Machine-learning estimates, not calculations

We ran ML-estimated r²SCAN+rVV10 on a HfN (100) (Fm-3m)/ZrSi2 (001) (Cmcm) junction and found that its work of interfacial separation is 2.14 J/m^2.

When P-1 Nb2Se9(001) on F-43m CdS(100) is calculated with ML-estimated r²SCAN+rVV10, the work of interfacial separation is 0.26 J/m^2.

When a MoP (10-10) (P-6m2)/Ru7B3 (10-10) (P6_3mc) junction is calculated with ML-estimated r²SCAN+rVV10, the work of interfacial separation is 3.92 J/m^2.

We ran ML-estimated r²SCAN+rVV10 on F-43m CuI(110) on Pnma GeS(001) and found that its work of interfacial separation is 0.27 J/m^2.

We ran ML-estimated r²SCAN+rVV10 on a Co2MnGa (100) (Fm-3m)/HgCdTe2 (001) (P-4m2) [zincblende (100)] junction (remark: this method failed a lab check: work of separation) and found that its work of interfacial separation is 1.76 J/m^2.

When a Pr2O2S (01-11) (P-3m1)/SnO (001) (P4/nmm) junction is calculated with ML-estimated r²SCAN+rVV10, the work of interfacial separation is 0.39 J/m^2.

We ran ML-estimated r²SCAN+rVV10 on a Pt (001) coating on SrMoO4 (001) (remark: this method failed a lab check: a work of adhesion's change between two substrates) and found that its work of separation (WoS) is 0.82 J/m^2.

We ran ML-estimated r²SCAN+rVV10 on P6422 TaSi2(0001) on I4/mmm TiH2(101) and found that its work of interfacial separation is 2.85 J/m^2.

We ran ML-estimated r²SCAN+rVV10 on a Tl (0001) coating on MgCO3 (10−14) (remark: this method failed a lab check: a work of adhesion's change between two substrates) and found that its work of separation (WoS) is 0.36 J/m^2.

When a FeSe2 (010) (Pnnm)/BaTiO3 (010) (Amm2) junction is calculated with ML-estimated r²SCAN+rVV10, the work of interfacial separation is 0.46 J/m^2.

We ran ML-estimated r²SCAN+rVV10 on a CaMg2As2 (0001) (P-3m1)/Si3N4 (0001) (P6_3/m) junction and found that its work of interfacial separation is 2.41 J/m^2.

We ran ML-estimated r²SCAN+rVV10 on a MgCu2 (110) (Fd-3m)/SrGd2O4 (001) (Pnma) junction (remark: this method failed a lab check: work of separation) and found that its work of interfacial separation is 1.16 J/m^2.

We ran ML-estimated r²SCAN+rVV10 on a FeRh (100) (Pm-3m)/TiRu (100) (Pm-3m) junction and found that its work of interfacial separation is 5.48 J/m^2.

When a NiS (02-21) (R3m)/V3Sb (100) (Pm-3n) junction is calculated with ML-estimated r²SCAN+rVV10, the work of interfacial separation is 3.39 J/m^2.

When P63/mmc Ru(0001) on P4/mbm Nb3Si2(110) is calculated with ML-estimated r²SCAN+rVV10, the work of interfacial separation is 5 J/m^2.

When Pmc21 ScAlN2(010) [wurtzite (10-10)] on Pm-3m Ca3BiN(100) is calculated with ML-estimated r²SCAN+rVV10, the work of interfacial separation is 1.85 J/m^2.

When a Nb3Sn (110) (Pm-3n)/PbSe (110) (Fm-3m) junction is calculated with ML-estimated r²SCAN+rVV10 (remark: this method failed a lab check: work of separation), the work of interfacial separation is 2.52 J/m^2.

When a SrPd2 (100) (Fd-3m)/YGe3 (010) (Cmcm) junction is calculated with ML-estimated r²SCAN+rVV10, the work of interfacial separation is 2.91 J/m^2.

We ran ML-estimated r²SCAN+rVV10 on Fm-3m ThP(100) on Pm-3m TmTl(100) and found that its work of interfacial separation is 1.93 J/m^2.

When an Au (111) (Fm-3m)/Co (100) (Fm-3m) junction is calculated with ML-estimated r²SCAN+rVV10, the work of interfacial separation is 3.28 J/m^2.

We ran ML-estimated r²SCAN+rVV10 on a V (110) coating on TiC (001) (remark: this method has passed no lab check, and failed one on pairs that react) and found that its work of separation (WoS) is 4.33 J/m^2.

When a Th (100) (Fm-3m)/YCu5 (0001) (P6/mmm) junction is calculated with ML-estimated r²SCAN+rVV10, the work of interfacial separation is 2.74 J/m^2.

When a PdTe (0001) (P6_3/mmc)/Nb5Ge3 (110) (I4/mcm) junction is calculated with ML-estimated r²SCAN+rVV10, the work of interfacial separation is 3.29 J/m^2.

We ran ML-estimated r²SCAN+rVV10 on Fm-3m K2Te(110) on Pnma YScO3(001) and found that its work of interfacial separation is 0.88 J/m^2.